Machine-learning estimates, not calculations

According to ML-DFT-HSE06, a F–P defect pair (F(S)–P(Zn)) in zincblende ZnS has a pairing energy (positive = bound) for p-type limit, EF = Ev of 0.21 eV.